As a reference point, AmS$_{0.5}$IO$_{0.5}$ has an ML-estimated atomic volume of 27.2 Å³.